Machine-learning estimates, not calculations

{"formula": "rhombohedral RbTmO2(0001) deposited on rhombohedral Ba2BiSbO6(0001)", "xc": "ML-predicted r2SCAN+rVV10", "separation work [J/m^2]": 0.69}
{"formula": "Li-ended γ-LiAlO2-type LiAlO2(101) covered by Pt(111)", "xc": "ML-predicted r2SCAN+rVV10", "remark": "this method failed a lab check: a work of adhesion's change between two substrates", "ideal work of separation (W_sep) [J/m^2]": 0.82}
{"formula": "rock salt-type NbC(110) covered by Be(0001)", "xc": "ML-predicted r2SCAN+rVV10", "remark": "this method has passed no lab check, and failed one on pairs that react", "ideal work of separation (W_sep) [J/m^2]": 3.77}
{"formula": "fcc Pd(111) deposited on tetragonal NbP(001)", "xc": "ML-predicted r2SCAN+rVV10", "separation work [J/m^2]": 4.98}
{"formula": "tetragonal MoSi2(001) deposited on trigonal BeF2(10-11)", "xc": "ML-predicted r2SCAN+rVV10", "remark": "this method failed a lab check: work of separation", "separation work [J/m^2]": 0.99}
{"formula": "cubic ZrMo2(110) deposited on trigonal TiSe2(0001)", "xc": "ML-predicted r2SCAN+rVV10", "separation work [J/m^2]": 2.43}
{"formula": "cubic CoSi(111) deposited on rhombohedral NiCl2(0001)", "xc": "ML-predicted r2SCAN+rVV10", "remark": "this method failed a lab check: work of separation", "separation work [J/m^2]": 0.72}
{"formula": "Al-ended aluminium diboride-type AlB2(0001) covered by Ir(001)", "xc": "ML-predicted r2SCAN+rVV10", "remark": "this method has passed no lab check, and failed one on pairs that react", "ideal work of separation (W_sep) [J/m^2]": 6.18}
{"formula": "rutile-type SnO2(110) covered by Ca(001)", "xc": "ML-predicted r2SCAN+rVV10", "remark": "this method failed a lab check: a work of adhesion's change between two substrates", "ideal work of separation (W_sep) [J/m^2]": 3.08}
{"formula": "Fm-3m Pd(111) on I4/mcm Co2B(101)", "xc": "ML-predicted r2SCAN+rVV10", "separation work [J/m^2]": 4.4}
{"formula": "rhombohedral RbHoO2(0001) deposited on cubic BaZrO3(100)", "xc": "ML-predicted r2SCAN+rVV10", "separation work [J/m^2]": 0.37}
{"formula": "cubic SrS(100) deposited on cubic SiC2N4(100)", "xc": "ML-predicted r2SCAN+rVV10", "separation work [J/m^2]": 0.7}
{"formula": "cubic FeNi3(100) deposited on rhombohedral Pt2Te3(0001)", "xc": "ML-predicted r2SCAN+rVV10", "separation work [J/m^2]": 1.93}
{"formula": "P-3m1 HfTe2(0001) on P-1 HfZrO4(101) [baddeleyite (-101)]", "xc": "ML-predicted r2SCAN+rVV10", "remark": "this method failed a lab check: work of separation", "separation work [J/m^2]": 0.43}
{"formula": "trigonal CaI2(0001) deposited on wurtz-stannite Cu2HgSiSe4(010)", "xc": "ML-predicted r2SCAN+rVV10", "separation work [J/m^2]": 0.2}
{"formula": "α-MoB(001) deposited on orthorhombic GeAsSe(001)", "xc": "ML-predicted r2SCAN+rVV10", "remark": "this method failed a lab check: work of separation", "separation work [J/m^2]": 0.92}
{"formula": "bcc Ta(110) deposited on orthorhombic CaTi2O4(010)", "xc": "ML-predicted r2SCAN+rVV10", "separation work [J/m^2]": 3.03}
{"formula": "Fm-3m LaH2(111) on P-3m1 TiS2(0001)", "xc": "ML-predicted r2SCAN+rVV10", "remark": "this method failed a lab check: work of separation", "separation work [J/m^2]": 2.01}
{"formula": "tetragonal Ti5Se4(110) deposited on tetragonal Sr2TiO4(001)", "xc": "ML-predicted r2SCAN+rVV10", "remark": "this method failed a lab check: work of separation", "separation work [J/m^2]": 0.87}
{"formula": "cubic NaBr(100) deposited on cubic RbH(110)", "xc": "ML-predicted r2SCAN+rVV10", "separation work [J/m^2]": 0.33}
{"formula": "tetragonal Sn(110) deposited on cubic Bi2Sn2O7(110)", "xc": "ML-predicted r2SCAN+rVV10", "remark": "this method failed a lab check: work of separation", "separation work [J/m^2]": 0.69}
{"formula": "hexagonal CrSb(10-10) deposited on tetragonal Ga2Te5(101)", "xc": "ML-predicted r2SCAN+rVV10", "remark": "this method failed a lab check: work of separation", "separation work [J/m^2]": 0.85}
{"formula": "Fm-3m YP(100) on Pm-3m LaMg(110)", "xc": "ML-predicted r2SCAN+rVV10", "separation work [J/m^2]": 1.39}
{"formula": "tetragonal Ni3P(100) deposited on rock-salt LiI(110)", "xc": "ML-predicted r2SCAN+rVV10", "remark": "this method failed a lab check: work of separation", "separation work [J/m^2]": 0.82}